Surrogate-model predictions

P6₃/mmc MnSb(101̄0) on top of Fd3̄m ZnGa₂O₄(100) was studied in ML-r²SCAN+rVV10 with HSE06 band edges (remark: this method failed a lab check), where its n-type barrier height equals 0.48 eV. Within ML-r²SCAN+rVV10 with HSE06 band edges, P6/mmm LaCu₂(101̄1) on top of P6₃mc ZnO(101̄0) (remark: this method failed a lab check) is found to have an n-type barrier height of -0.18 eV. Within ML-r²SCAN+rVV10 with HSE06 band edges, Fm3̄m DyH₂(111) on top of R3̄m Bi₂Te₂Se(0001) (remark: this method failed a lab check; 4f levels left out) is found to have an n-type barrier height of -0.92 eV. Within ML-r²SCAN+rVV10 with HSE06 band edges, R3̄m PdCoO₂(011̄2) on top of Fd3̄m Y₂Ti₂O₇(110), fit 2 (remark: this method failed a lab check) is found to have an n-type barrier height of 1.36 eV. Within ML-r²SCAN+rVV10 with HSE06 band edges, P4/mmm BaNb₄O₆(001) on top of Pbam Bi₂Al₄O₉(001) (remark: this method failed a lab check) is found to have an n-type barrier height of 0.95 eV. C2/m CuAl(112̄) on top of F4̄3m CdTe(110) was studied in ML-r²SCAN+rVV10 with HSE06 band edges (remark: this method failed a lab check), where its n-type barrier height equals 0.21 eV. P6₃/mmc C(0001) on top of P3̄m1 SrMg₂N₂(0001) was studied in ML-r²SCAN+rVV10 with HSE06 band edges (remark: this method failed a lab check), where its n-type barrier height equals 2.55 eV. Within ML-r²SCAN+rVV10 with HSE06 band edges, Pm3̄n W(100) on top of F4̄3m BAs(110) (remark: this method failed a lab check) is found to have an n-type barrier height of 1.20 eV.